crystal & method & remark & density [g/cm³] \\
\hline
non-crystalline Co$_{82}$Y$_{5}$P$_{13}$ & ML-r2SCAN & a learned potential made the glass & 8.00 \\
31.6Ta$_{2}$O$_{5}$·47.4ZrO$_{2}$·21.1ZnO glass & ML-r²SCAN+rVV10 & a learned potential made the glass & 6.88 \\
amorphous Zn44Ge39W17 oxide & ML-r²SCAN+rVV10 & a learned potential made the glass & 5.28 \\
35.8Al$_{2}$O$_{3}$·26.8La$_{2}$O$_{3}$·37.4ZrO$_{2}$ glass & ML-r²SCAN+rVV10 & a learned potential made the glass & 4.93 \\
63.9SiO$_{2}$·18.3B$_{2}$O$_{3}$·17.8ZnO glass & ML-r²SCAN+rVV10 & a learned potential made the glass & 2.44 \\
64Ta$_{2}$O$_{5}$·24.6SiO$_{2}$·11.4Y$_{2}$O$_{3}$ glass & ML-r²SCAN+rVV10 & a learned potential made the glass & 6.66 \\
Zr$_{0.64}$Bi$_{0.2}$Si$_{0.16}$O$_{1.502}$N$_{0.265}$ glass & ML-r²SCAN+rVV10 & a learned potential made the glass & 5.77 \\
Si$_{0.71}$B$_{0.29}$O$_{0.966}$N$_{0.592}$ glass & ML-r²SCAN+rVV10 & a learned potential made the glass & 2.38 \\
amorphous Si80Ga11B9 oxide & ML-r²SCAN+rVV10 & a learned potential made the glass & 2.37 \\
Hf$_{0.76}$Nb$_{0.12}$Y$_{0.12}$O$_{0.8}$N$_{0.8}$ glass & ML-r²SCAN+rVV10 & a learned potential made the glass & 8.92 \\
non-crystalline Zr$_{63}$Ta$_{11}$B$_{26}$ & ML-r2SCAN & a learned potential made the glass & 7.31 \\
67.5HfO$_{2}$·19.9Al$_{2}$O$_{3}$·12.6Nb$_{2}$O$_{5}$ glass & ML-r²SCAN+rVV10 & a learned potential made the glass & 6.94 \\
amorphous Hf66Zr22Ti12 oxide & ML-r²SCAN+rVV10 & a learned potential made the glass & 8.01 \\
Zr$_{0.72}$Al$_{0.28}$O$_{0.323}$N$_{1.024}$ glass & ML-r²SCAN+rVV10 & a learned potential made the glass & 5.04 \\
non-crystalline Fe$_{70}$Si$_{10}$P$_{20}$ & ML-r2SCAN & a learned potential made the glass & 6.81 \\
71.7HfO$_{2}$·19.6ZrO$_{2}$·8.7La$_{2}$O$_{3}$ glass & ML-r²SCAN+rVV10 & a learned potential made the glass & 8.20 \\